Sn3MgIn4 [I4/mcm, no. 140] was studied in ML-r2SCAN meta-GGA, where its DOS at the Fermi level (SOC included) equals 0.447 per eV per atom. Within ML-r2SCAN meta-GGA, Y3SrGe2 [P-31m, no. 162] is found to have a 400–700 nm absorption cross section per volume of a sphere in water in the small-particle limit of 17.0 μm²/μm³. Ca6Ta2Zn2O [P1] was studied in ML-r2SCAN+U+rVV10 and HSE06, where its maximum longitudinal piezoelectric modulus e equals 0.40 C/m². InGa3N4 [P-43m] was studied in ML-r2SCAN meta-GGA, where its net spin moment equals 0.000 μB per atom. Within ML-r2SCAN+rVV10, Ga4SnBi4 [I4/m] is found to have an interband contribution to ε_2 at 0.5 eV of 162. Within ML-r2SCAN meta-GGA, IrAsS [Pmn2_1, no. 31] (at T = 300 K) is found to have a median heat-carrier lifetime of 48 ps. FeAlMnO6 [P4_2nm, no. 102] was studied in ML-r2SCAN+U shifted to the HSE06 gap, where its direct absorption onset at α = 1 μm⁻¹ equals 1.92 eV. Within ML-r2SCAN meta-GGA, Ti12Mg2Si3N5 [R-3m, no. 166] is found to have a 700–1350 nm absorption cross section per volume of a sphere in water in the small-particle limit of 5.20 μm²/μm³. Within ML-r2SCAN meta-GGA, Na2MnSnS4 [Pna21] is found to have a max. atomic-sphere spin moment m_s of 4.18 μB. Y2Tc3Ga [P1] was studied in ML-r2SCAN meta-GGA, where its universal anisotropy factor A_U equals 0.65. Al4LaCa3 [P4/mmm, no. 123] was studied in ML-r2SCAN meta-GGA, where its atomic volume equals 26.4 Å3/atom. Within ML-r2SCAN and r2SCAN+rVV10, HgZnS2 [Pna21] is found to have a highest LO frequency of the IR-active modes of 327 1/cm.